{"compound": "La₂CaB₁₀O₁₉", "space_group": "C2, monoclinic", "method": "ML-DFT-HSE06", "electronic part of the relative permittivity (ε_el)": 2.87}
{"compound": "Td-WTe₂/WSi₂N₄ monolayer contact", "method": "ML-r2SCAN+rVV10 with HSE06 band edges", "remark": "this method failed a lab check", "φ_Bn [eV]": 1.58}